Machine-learning estimates, not calculations

[ML-estimated r2SCAN+rVV10] WC(10-10) with a FePt(001) overlayer: work of separation = 4.8 J/m²
[ML-estimated r2SCAN+rVV10] Fm-3m ThN(100) on I41/amd Mo2N(001): work of separation = 2.4 J/m²
[ML-estimated r2SCAN+rVV10] CaO(100) with a SrH2(001) overlayer: work of separation = 0.7 J/m²
[ML-estimated r2SCAN+rVV10] Pd4S(100) with a Ti3Al(20-21) overlayer: work of separation = 5 J/m²